Surrogate-model predictions

MnPt (110)/CaAgP (10-10) junction
functional: estimated r²SCAN+rVV10
remark: this method failed a lab check: work of separation
W_sep: 2.5 J/m2

BaSnO3 (100)/BaCeO3 (010) junction
functional: estimated r²SCAN+rVV10
W_sep: 1.3 J/m2

PtIn2 (111)/Ta (110) junction
functional: estimated r²SCAN+rVV10
W_sep: 2.8 J/m2

YGe (001)/PbS (111) junction
functional: estimated r²SCAN+rVV10
remark: this method failed a lab check: work of separation
W_sep: 1.4 J/m2

Fm-3m ScAs(100) on C2/m TiO(20-1)
functional: estimated r²SCAN+rVV10
W_sep: 1.5 J/m2

ScGe2 (001)/SnSe (100) [Pnma] junction
functional: estimated r²SCAN+rVV10
remark: this method failed a lab check: work of separation
W_sep: 0.7 J/m2

B-terminated ZrB2 (0001) (aluminium diboride structure)–Mg (0001) interface
functional: estimated r²SCAN+rVV10
remark: this method has passed no lab check, and failed one on pairs that react
W_sep: 4 J/m2

Mo2GaC (0001)/Ti2GaC (0001) junction
functional: estimated r²SCAN+rVV10
W_sep: 5.8 J/m2

Dy2O3 (110)/Ga2AsP (112) [zincblende (110)] junction
functional: estimated r²SCAN+rVV10
W_sep: 1.4 J/m2

cubic BN (111)A/Na3As (0001) junction
functional: estimated r²SCAN+rVV10
W_sep: 1.2 J/m2

La2SiO5 (−101) (X1 oxyorthosilicate structure)–Pt (001) interface
functional: estimated r²SCAN+rVV10
remark: this method failed a lab check: a work of adhesion's change between two substrates
W_sep: 1.2 J/m2

R-3m RbLuO2(10-14) on F-43m AlP(111)A
functional: estimated r²SCAN+rVV10
W_sep: 1.2 J/m2